Surrogate-model predictions for real and hypothetical materials (not simulated directly).

Q: What does ML-r2SCAN+rVV10 give for a-(SiO2)0.56(SrO)0.35(CaO)0.09 (remark: a learned potential made the glass)?
A: The Young's modulus is 64 GPa.

Task: estimate the ML-r2SCAN+rVV10 result for C11H11CuNO7 (space group P-1).
Answer: hole mass 17.8 m_e

Q: What does ML-DD-RSH-CAM with spin-orbit coupling give for trigonal Ca5Nb4O15 (space group P321, No. 150)?
A: The estimated band gap is 5.72 eV.

Task: estimate the ML-RPBE result for the (114) tetragonal HfPt12Pd3 surface (space group P4/mmm, No. 123).
Answer: adsorption energy of H by RPBE -0.45 eV

Task: estimate the ML-r2SCAN with HSE06 band edges result for the ZrPd3/Ga2AsP(001) contact (remark: this method failed a lab check).
Answer: electron barrier 1.05 eV

Task: estimate the ML-r2SCAN with HSE06 band edges result for a missing Rb atom in monoclinic RbPbTiTaS6 (space group P21/m, No. 11) (at the chemical potential limit most favorable to the defect) (remark: further charges may be stable).
Answer: formation energy with Fermi level in mid gap 0.46 eV

Task: estimate the ML-r2SCAN+rVV10 result for the (110) monoclinic LuCd2SbO6 surface (space group C2/c, No. 15).
Answer: ionization potential 6.18 eV

Task: estimate the ML-r2SCAN+rVV10 result for the (0001) surface of Sn5As2S2 (space group P-3m1).
Answer: work function 4.31 eV

Task: estimate the ML-DFT-r2SCAN result for tetragonal Mn2Ga8Mo7Ru14Pt5 (space group P4mm, No. 99).
Answer: resistivity at 300 K 41.5 μΩ cm

Q: What does ML-r2SCAN+rVV10 give for a dilute Ge impurity in monoclinic Sn (space group C2/m, No. 12)?
A: The heat of solution from its element is 0.41 eV.

Q: What does ML-DFT-r2SCAN give for the (110) cubic TiRhIr6 surface (space group Fm-3m, No. 225)?
A: The work function is 4.72 eV.

Task: estimate the ML-r2SCAN+rVV10 result for NiAl(110) on TaN-ended TaN(0001) (ε-TaN structure) (remark: this method failed a lab check).
Answer: work of separation 2.38 J/m²